Output of a DFT surrogate for known or invented materials (not calculations)

Calculations on KAgCdTe2 [I-4m2] with ML-r²SCAN+rVV10 yield a hole mass (in the ab plane) of 0.71 m_e. With ML-r²SCAN+rVV10, we obtain for Ba3La3As4P2 [P-62m] a hole mass (in the ab plane) of 1.18 m_e. Calculations on KIrIO6 [P312] with ML-r2SCAN yield a hole mass (in the ab plane) of 3.00 m_e. With ML-r2SCAN, we obtain for ScBi2O4Cl [P4/mmm] a hole mass (in the ab plane) of 1.04 m_e.